Q: What does ML-r2SCAN meta-GGA give for Ho6Ni2Sb (Immm)?
A: The ΔEf is -0.5 eV/atom.

Q: What does ML-r2SCAN+rVV10 give for DySbTe3 (R3m)?
A: The valence-band hole effective mass is 0.5 mₑ.

Task: estimate the ML-r2SCAN meta-GGA result for MgPdPtGa (F-43m).
Answer: shear modulus 28 GPa

Task: estimate the ML-r2SCAN meta-GGA result for Sc4Ag3Zn (Pmm2).
Answer: plasma frequency 3.3 eV

Q: What does ML-r2SCAN+rVV10 give for a (010) slab of GeAs2O7 (Pnn2)?
A: The ionization potential is 9.3 eV.

Task: estimate the ML-r2SCAN meta-GGA result for Sr2RhAu3Si4 (P-4m2).
Answer: ΔEf -0.6 eV/atom

Q: What does ML-r2SCAN with HSE06 band edges give for a RhGa contact to AlGaAs2 (110) (remark: this method failed a lab check)?
A: The barrier height ΦBn is 0.9 eV.

Task: estimate the ML-r2SCAN with HSE06 band edges result for Fe2B on Si(111) (remark: this method failed a lab check).
Answer: barrier height ΦBn 0.5 eV

Q: What does ML-r2SCAN meta-GGA give for Fe2Co2NiRuZn2 (P-4m2)?
A: The predicted band-gap energy is 0.0 eV.

Task: estimate the ML-r2SCAN meta-GGA result for Mn5Pd2P (I4/mmm).
Answer: bulk modulus 110 GPa

Task: estimate the ML-r2SCAN+rVV10 result for Ti(BrO3)4 (P-1).
Answer: ΔEf -0.4 eV/atom

Task: estimate the ML-r2SCAN+rVV10 result for CsCdThPSe2 (Cmc21) (remark: without LO-TO splitting).
Answer: top zone-centre optical mode 298 cm-1

Task: estimate the ML-HSE06+SOC result for the Al0.875Ga0.125As0.75P0.25/ZnxMg1−xSe (x = 0.75) heterojunction, pseudomorphic on MgS0.1875Se0.8125(001) (remark: this method failed a lab check).
Answer: conduction band offset of the second layer with respect to the first layer 0.0 eV

Q: What does ML-r2SCAN meta-GGA give for Tl2Ca2Pb2Sn3Ge4Se16 (I-42d) (temperature: 300)?
A: The mean κ_lat at 300 K with no phonon–isotope scattering (r2SCAN phonon BTE) is 0.26 W/m-K.

Q: What does ML-r2SCAN and r2SCAN+rVV10 give for C28H26N4O8 (P-1)?
A: The high-frequency dielectric constant is 3.1.

Q: What does ML-r2SCAN with HSE06 band edges give for the cesium self-interstitial in Cs2InAlSe4 (C2/c) (remark: further charges may be stable)?
A: The acceptor ionization energy (0/−) is 2.4 eV.